crystal & space group & system & method & remark & result \\
\hline
a-SiO2/a-HfO2 interface with Po–Ti oxide interlayer (cation ratio 75:25) & - & - & ML-r²SCAN & a learned potential made the glass; this method failed a lab check; the HfO2 is largely crystalline & threshold shift -0.826 V \\
(11-1)-oriented In3Cs2LiF12 surface & P21/c & - & ML-r²SCAN+rVV10 & - & surface energy 0.49 J/m2 \\
Ti2Ra2SiGeO10 & C2/c & - & ML-r²SCAN & - & static dielectric constant 25.2 \\
R-3m Sb2Te2Se(0001) on P42/mnm TiO2(100) & - & - & ML-r²SCAN+rVV10 with HSE06 band edges & - & valence offset (film less substrate) 3.05 eV \\
Rb6Ge5As2S16 & R-3m & - & ML-r²SCAN & - & electronic permittivity by r2SCAN 4.53 \\
fcc Pt(111) on a monoclinic BiVO4(010) substrate & - & - & ML-r²SCAN+rVV10 & this method failed a lab check & work of separation 1.10 J/m² \\
ZnIr6Ni5 & R3m & - & ML-r²SCAN & - & predicted band gap 0.00 eV \\
rhombohedral CuGaO2(01-12) deposited on rhombohedral RbIO3(11-20) & - & - & ML-r²SCAN+rVV10 with HSE06 band edges & - & valence offset (film less substrate) 1.98 eV \\
Ru11GaAl8TaZr2 & P4mm & - & ML-r²SCAN & - & plasma frequency 4.40 eV \\
amorphous Zr0.9Hf0.1O1.71N0.19 on InSb & - & - & ML-r²SCAN with hybrid band edges & a learned potential made the glass; this method failed a lab check & electron barrier 2.48 eV \\
Y4Ag3Zn & Pmm2 & (001) surface & ML-r²SCAN & - & surface energy 0.98 J/m2 \\
NiBeTaScO6 & C2/c & - & ML-r²SCAN & - & hole mass 4.8 m_e \\
Au5Pd2Ga3Mg2Sr2 & P3m1 & - & ML-r²SCAN & - & plasma frequency 5.26 eV \\
PYCu2Sb2 & P-3m1 & - & ML-r²SCAN+rVV10 & - & formation energy -0.45 eV/atom \\
Sc6CN2S3 & C2/m & - & ML-r²SCAN & - & shear modulus 103 GPa \\
SmSiSb3 & P21/c & V_Sm migration, ion charge: 3, path: the easiest & ML-r²SCAN on a learned potential's paths & - & migration barrier 1.86 eV \\
SrNb6Ni5P2O26 & C2/c & - & ML-HSE06 & - & predicted band gap 3.94 eV \\
P4/nmm BiOF(001) on F-43m ZnSe(110) & - & - & ML-r²SCAN+rVV10 with HSE06 band edges & - & valence offset (film less substrate) -2.55 eV \\
P63/mcm Zr5Ge3(10-10) on Pnma Co2Si(001) & - & - & ML-r²SCAN+rVV10 & this method failed a lab check & work of separation 4.28 J/m² \\
Sr2ScO3F & P4/nmm & - & ML-r²SCAN+U & without LO-TO splitting & highest zone-center phonon frequency 682 cm-1 \\
(103)-oriented Al3InN4 surface & I-42m & - & ML-r²SCAN & - & surface energy 2.50 J/m2 \\
Hg0.5625Mg0.4375Se/Hg0.125Zn0.875Se0.1875Te0.8125 on In0.25Al0.75Sb(001) & - & - & ML-HSE06 + spin-orbit coupling & this method failed a lab check & electron barrier from the first layer into the second 0.94 eV \\
melt-quenched amorphous silicon-tellurium-sulfur (32 at.% Si, 9 at.% Te and 59 at.% S) & - & - & ML-r²SCAN+D3 & a learned potential made the glass & formation energy -0.53 eV/atom \\
Se4Pt3 & R-3m & - & ML-r²SCAN & - & shear modulus 27.3 GPa \\
melt-quenched amorphous iron-phosphorus-nitrogen (65 at.% Fe, 25 at.% P and 10 at.% N) & - & - & ML-r²SCAN & a learned potential made the glass & formation energy -0.10 eV/atom \\
melt-quenched amorphous P22.4B4.2Zr3.6O69.7 & - & - & ML-r²SCAN with HSE06's shift & a learned potential made the glass; this method failed a lab check & predicted Tauc gap 6.04 eV \\
Pd8Mg2Te & P1 & (101) surface & ML-r²SCAN & - & work function 4.52 eV \\
BiLaCs2Se4 & P2/m & - & ML-r²SCAN+rVV10 & - & mean electron effective mass 0.37 m_e \\
Bi12ThHfRa2O24 & Pbam & - & ML-DD-r²SCANH with spin-orbit coupling & - & predicted band gap 3.00 eV \\
melt-quenched amorphous B18Y7.6Si7.6Hf6.8O45.6N14.4 & - & - & ML-r²SCAN+rVV10 & a learned potential made the glass & density 4.38 g/cm³ \\
gallium & Fd-3m & isolated Cu solute atom & ML-r²SCAN & - & heat of solution from its element 0.29 eV \\
cubic MgAl2O4(111) on a rhombohedral Sb(0001) substrate & - & - & ML-r²SCAN+rVV10 & this method failed a lab check & work of separation 1.23 J/m² \\